ML estimates for possibly hypothetical materials (not simulated directly).

With ML-r2SCAN with HSE06 band edges, we obtain for Cl at the O position (Cl_O) in Na2RbBO3 in Pmmn (in the growth that favours it most) (remark: further charges may be stable) a ΔE_f(q = +1) with the Fermi energy at the VBM of -0.2 eV. Calculations on TaGe4Bi2P3O21 in R3c with ML-r2SCAN shifted to the HSE06 gap yield a predicted E_onset − E_g of 0.11 eV. Calculations on Mg3S2O9H4 in P31m with ML-r2SCAN+rVV10 yield a valence-band separation E_v1 − E_v2 of 0.01 eV. With ML-r2SCAN+rVV10, we obtain for In7Cl9 in Pa-3 a ΔE to next CB of 0.0 eV. With ML-r2SCAN+rVV10, we obtain for C8H6Br4CuN4 in P2_1/c a ΔE to next CB (same spin) of 0.0 eV. Calculations on cation-ordered rock-salt Li3NbO4 (110) grown on tetragonal Ga2AsP (001) [zincblende (100)] with ML-r2SCAN+rVV10 with HSE06 band edges yield an E_c(Li3NbO4) - E_c(Ga2AsP) of 0.0 eV. With ML-r2SCAN+rVV10, we obtain for a-ZrO2-SiO2-HfO2 (28 mol% SiO2 and 15 mol% HfO2, balance ZrO2) (remark: a learned potential made the glass) a mean bond length of 2.03 angstrom. Calculations on ordered CoSe0.5S1.5 in P2_12_12_1 with ML-DFT-r2SCAN yield an elastic constant C33 of 187 GPa. Calculations on In4Rh5Mo in P4/mmm with ML-DFT-r2SCAN yield a reflectivity for light of wavelength 550 nm of 54 %. Calculations on Y3Zn9Si2 in Immm with ML-DFT-r2SCAN yield an ε″ (interband, 2 eV) of 23. With ML-r2SCAN+rVV10, we obtain for CuSb2Te4 in Pbam a vibrational free energy at 100 K of 8 meV/atom. Calculations on RhW2B2 in Immm with ML-DFT-r2SCAN yield a reflectivity for light of wavelength 550 nm of 57 %. With ML-DFT-HSE06, we obtain for Ge15H18P4 in P-1 a predicted min. direct gap of 2.4 eV. Calculations on Dy3LaH8I4O8 in P1 with ML-r2SCAN+rVV10 yield a Θ_D of 220 K. With ML-DFT-r2SCAN, we obtain for BiHg4F8 in R-3m a cohesive energy (E_coh) of 2.5 eV per atom. Calculations on Y2CuB10 in Pbam with ML-DFT-r2SCAN yield a C_abs/V of a small sphere in water (400–700 nm) of 16 μm²/μm³. With ML-r2SCAN + SOC, we obtain for LaSmO3 in P-3m1 (remark: 4f levels left out) a r2SCAN E_g w/ SOC of 4.3 eV. Calculations on TiGeZnAl in Pmmm with ML-DFT-r2SCAN yield an ε″ (interband, 0.75 eV) of 27. With ML-DFT-r2SCAN, we obtain for RhMg in Pm-3m a vibrational free energy at 50 K of 38 meV/atom. Calculations on NaUO5Al in P2_1/c (at 300 K) with ML-DFT-r2SCAN yield a κ-weighted median phonon relaxation time of 7 ps. With ML-DFT-r2SCAN, we obtain for PtMn2W3 in P4/mmm an ε″ (interband, 0.5 eV) of 81. Calculations on Rh2NbY in P4/mmm with ML-DFT-r2SCAN (remark: probably metallic, and in good metals electrons carry most of the heat) yield a minimum lattice thermal conductivity of 0.75 W/(m·K). With ML-DFT-r2SCAN, we obtain for TaCa2N3 in C2/c (at 300 K) a median phonon mean free path for heat conduction of 46 nm. With ML-DFT-r2SCAN, we obtain for UNpY4O12 in P-3m1 an A^U of 0.6.